Rough figures, taken from calculations and perturbed at random

| crystal | symmetry | system | theory | remark | result |
|---|---|---|---|---|---|
| β-SiC | - | 1NN complex of an extra H atom between lattice sites with interstitial H | approximate HSE06 | - | binding energy, neutral complex from neutral partners 2.56 eV |
| monoclinic HfO2 | P21/c | S occupying one O site adjacent to the In_Hf substitutional defect | approximate HSE06 | In_Hf–S_O(+5) can rearrange into a lower defect; In_Hf–S_O(+5) may not be converged; a level of In_Hf–S_O may be missing | transition level above valence band (+5/+3) 1.46 eV |
| silicon | - | Au on the Si sublattice and substitutional Bi on the Si site side by side | approximate HSE06 | - | thermodynamic charge transition level (+1/0) from the valence band 0.57 eV |
| baddeleyite (ZrO2) | - | magnesium in place of one zirconium atom next to tantalum on the zirconium site | approximate HSE06 | - | binding energy at E_F = mid-gap 0.76 eV |